Estimated by a model fitted to DFT

- tetragonal V3B2 (100)/CsCl-type TbMg (110) stack: surrogate r2SCAN+rVV10 work of interfacial separation 2.99 J m-2
- cubic V3Sb (100)/orthorhombic Nb3B4 (001) stack: surrogate r2SCAN+rVV10 work of interfacial separation 4.33 J m-2
- Cmcm SrSn(001) on I-42d ZnSnSb2(100): surrogate r2SCAN+rVV10 (remark: this method failed a lab check: work of separation) work of interfacial separation 1.06 J m-2
- La(001) on ZnWO4(010) (wolframite structure): surrogate r2SCAN+rVV10 (remark: this method failed a lab check: a work of adhesion's change between two substrates) work of separation (WoS) 1.9 J m-2